Compound  Symmetry  System  Functional  Remark  Formation energy with the Fermi level at midgap [eV]
USr3Se6  No. 14  substitutional niobium on the uranium site, defect formation energy minimized over growth conditions  ML-r2SCAN with HSE06 band edges  further charges may be stable  0.7